Approximate values from a learned model (not calculations)

ML-r2SCAN run on SrCd4O5 (space group Pmmm, orthorhombic), (001) facet finished: ionization energy = 4.46 eV
ML-HSE06 on a learned potential's paths run on CdTe (space group F-43m, cubic), Cd diffusion via vacancies, ion charge: 2, path: the easiest finished: activation barrier for hopping = 0.96 eV
ML-r²SCAN+rVV10 with HSE06 band edges run on Ni(001)–Na2O(111) interface finished: n-SBH = 2.51 eV
ML-r2SCAN run on Rb2Pb3PtO6 (space group R-3m, rhombohedral), (0001) facet finished: ionization energy = 2.54 eV
ML-r²SCAN+rVV10 run on Li0.66Sn0.21As0.13 amorphous alloy (remark: a learned potential made the glass) finished: density ρ = 3.68 g/cm^3
ML-r²SCAN+rVV10 run on amorphous Ge47W38Si15 oxide (remark: a learned potential made the glass) finished: energy of formation = -2.07 eV atom⁻¹
ML-r²SCAN+rVV10 run on C (space group R-3m), dilute Ge solute finished: ΔH_sol (elemental solute reference) = 5.68 eV
ML-r²SCAN+U run on MgPdO3 (space group R-3, rhombohedral), T/K = 300 finished: monoisotopic lattice thermal conductivity = 24.3 W/m·K
ML-r²SCAN+rVV10 run on Fe(110)–Li2CO3(001) interface (remark: this method failed a lab check) finished: work of separation W_sep = 0.48 J/m2
ML-r2SCAN run on ZnWO4 (space group Pbcn, orthorhombic) finished: static ε_r = 24.2
an ML model of a dielectric-dependent hybrid with spin–orbit coupling run on Ba0.5Sr0.5TiO3/K0.5Na0.5SbO3 on BaSn0.25Ti0.75O3(001) (remark: this method failed a lab check) finished: valence band step from the second layer to the first layer = 0.69 eV
ML-r2SCAN run on Tm3Rh4Mg13 (space group Pm-3n, cubic), (211) facet finished: work function = 3.49 eV